Estimates for ideal, clean interfaces

Calculations on MgO(100) (Fm-3m) covered by Rh2P(100) (Fm-3m) with estimated r2SCAN+rVV10 (remark: this method failed a lab check: work of separation) yield a work of separation of 1.44 J/m².
With estimated r2SCAN+rVV10, we obtain for BiI3(01-12) (R-3) covered by LaCu2(10-10) (P6/mmm) (remark: this method failed a lab check: work of separation) a work of separation of 2.03 J/m².
Calculations on Ag2SeO4(011) (Fddd) covered by LaLuO3(100) (Pnma) with estimated r2SCAN+rVV10 yield a work of separation of 1.39 J/m².
With estimated r2SCAN+rVV10, we obtain for BaTiO3(110) (P4mm) covered by Zr(0001) (P6_3/mmc) (remark: this method failed a lab check: work of separation) a work of separation of 2.63 J/m².
With estimated r2SCAN+rVV10, we obtain for F-43m GaN(100) on Fm-3m KBr(100) a work of separation of 0.96 J/m².
Calculations on the TiAl(101)–CaWO4(112) (scheelite type) interface with estimated r2SCAN+rVV10 (remark: this method failed a lab check: a work of adhesion's change between two substrates) yield a work of separation of 1.46 J/m².
With estimated r2SCAN+rVV10, we obtain for Mo(110) (Im-3m) covered by YGe(001) (Cmcm) a work of separation of 2.89 J/m².
Calculations on SrF2(111) (Fm-3m) covered by Li(100) (Im-3m) with estimated r2SCAN+rVV10 (remark: this method failed a lab check: work of separation) yield a work of separation of 0.61 J/m².
With estimated r2SCAN+rVV10, we obtain for MgTe(10-10) (P6_3mc) covered by LiCl(100) (Fm-3m) a work of separation of 0.32 J/m².
Calculations on CaCd2As2(10-11) (P-3m1) covered by KNdTe2(10-11) (R-3m) with estimated r2SCAN+rVV10 yield a work of separation of 0.52 J/m².
Calculations on YSb(100) (Fm-3m) covered by YGe3(010) (Cmcm) with estimated r2SCAN+rVV10 yield a work of separation of 1.4 J/m².
With estimated r2SCAN+rVV10, we obtain for Pnma Ir3Si4(100) on Pbca ZnAs(010) (remark: this method failed a lab check: work of separation) a work of separation of 1.87 J/m².
Calculations on MoN(10-10) (P6_3mc) covered by YB2(11-20) (P6/mmm) with estimated r2SCAN+rVV10 yield a work of separation of 3.34 J/m².
With estimated r2SCAN+rVV10, we obtain for the Pt3Sn(111)–Ta-terminated Ta2B(001) (CuAl2 type) interface (remark: this method has passed no lab check, and failed one on pairs that react) a work of separation of 4.79 J/m².
With estimated r2SCAN+rVV10, we obtain for Ti2GaC(0001) (P6_3/mmc) covered by ZrSi(010) (Cmcm) a work of separation of 4.42 J/m².
Calculations on ZrS(001) (P4/nmm) covered by TaN(10-10) (P-62m) with estimated r2SCAN+rVV10 yield a work of separation of 1.99 J/m².
Calculations on YPt3(100) (Pm-3m) covered by TaB2(10-11) (P6/mmm) with estimated r2SCAN+rVV10 yield a work of separation of 3.78 J/m².
Calculations on KHoS2(10-14) (R-3m) covered by Rh2S3(001) (Pbcn) with estimated r2SCAN+rVV10 yield a work of separation of 0.75 J/m².
With estimated r2SCAN+rVV10, we obtain for P21/c As2Se3(010) on Fm-3m GeTe(100) a work of separation of 0.32 J/m².
Calculations on the Pb(001)–ReB2(11−20) (rhenium diboride type) interface with estimated r2SCAN+rVV10 (remark: this method has passed no lab check, and failed one on pairs that react) yield a work of separation of 1.98 J/m².
Calculations on Fm-3m Cu(100) on F-43m BeSe(111)A with estimated r2SCAN+rVV10 (remark: this method failed a lab check: work of separation) yield a work of separation of 1.28 J/m².
Calculations on Al3Sc(111) on TaN(10−10) (tungsten carbide structure) with estimated r2SCAN+rVV10 (remark: this method has passed no lab check, and failed one on pairs that react) yield a work of separation of 2.08 J/m².
With estimated r2SCAN+rVV10, we obtain for Cu2ZnSnS4(100) (I-4) covered by YMg(100) (Pm-3m) (remark: this method failed a lab check: work of separation) a work of separation of 3.82 J/m².
Calculations on TiTe2(0001) (P-3m1) covered by Zr2InN(10-10) (P6_3/mmc) with estimated r2SCAN+rVV10 yield a work of separation of 1.09 J/m².